3C-SiC(001)–Zr$_6$FeAl$_2$ interface by ML-r²SCAN with HSE06 band edges (remark: this method failed a lab check) → n-type Schottky barrier 0.32 eV
amorphous Si$_{0.22}$Sb$_{0.16}$Te$_{0.32}$Se$_{0.3}$ by ML-r²SCAN+rVV10 (remark: a learned potential made the glass) → Young's modulus E 16.0 GPa
Nb2AlGa2Sb2Rh (Cmcm) by ML-DFT-r2SCAN → predicted band-gap energy 0.00 eV
Tl2ZrNpO4 (P2/m) by ML-r²SCAN+rVV10 → ΔH$_f$ -2.51 eV per atom
K$_3$Fe(O$_2$)$_3$ (P6$_3$22) by ML-DFT-HSE06 → predicted band-gap energy 2.65 eV
amorphous Si$_{0.45}$B$_{0.25}$La$_{0.21}$Ge$_{0.09}$O$_{1.77}$ by ML-DFT-r2SCAN (remark: a learned potential made the glass) → static relative permittivity 7.8
zirconium hafnium lanthanum scandium oxide glass (Hf/(Zr+Hf+La+Sc) = 0.4, La/(Zr+Hf+La+Sc) = 0.1, Sc/(Zr+Hf+La+Sc) = 0.1) by ML-r²SCAN+rVV10 (remark: a learned potential made the glass) → ΔE$_f$ -3.73 eV per atom
Pt$_2$Ge$_3$(100) grown on ZnGa$_2$S$_4$(100) by ML-r²SCAN+rVV10 (remark: this method failed a lab check) → W$_{sep}$ 1.02 J/m^2
Y3Al2RuMn2Zn (Amm2) by ML-DFT-r2SCAN → compression modulus 81 GPa
Pr$_3$Cu$_3$Sb$_4$ (I$\bar{4}$3d) by ML-HSEsol → ε$_{inf}$ 21.3
Fe$_{0.54}$Nb$_{0.24}$B$_{0.22}$ glass by ML-DFT-r2SCAN (remark: a learned potential made the glass) → density (d) 7.65 g/cm3
La$_3$AlIn$_3$GaAs$_8$ (P$\bar{4}$), vacant arsenic site ($\mathrm{Va_{As}}$) by ML-r²SCAN with HSE06 band edges (remark: further charges may be stable) → ε(-/0) − E$_v$ 0.66 eV
Ir(001)/orthorhombic perovskite-structured LaGaO$_3$(010) interface by ML-r²SCAN+rVV10 (remark: this method failed a lab check) → W$_{sep}$ 2.47 J/m^2
Cr$_2$BiS (Pbcm), (103)-oriented surface by ML-DFT-PBEsol → surface energy per unit area 0.86 J/m^2
Mg3Nb2Fe2Ni9 (P-6m2) by ML-DFT-r2SCAN → compression modulus 156 GPa
Al$_2$Ti$_2$O$_7$ (C2/m), (510)-oriented surface by ML-DFT-r2SCAN → surface energy per unit area 1.11 J/m^2